amorphous Si56Ba31Zr13 oxynitride with 18% N / ML-r2SCAN+rVV10 (remark: a learned potential made the glass) / density: 4.02 g/cm³
Ti$_{2}$N/4H-SiC(000$\bar{1}$) metal-semiconductor junction / ML-r2SCAN / interface energy: 1.86 J/m²
K$_{3}$Na$_{2}$ReO$_{6}$ (space group C2/m) / ML-r2SCAN / mean electron effective mass: 1.83 m_e
Na7US6 (space group R3), (10-14) surface / ML-r2SCAN / ionization energy: 3.82 eV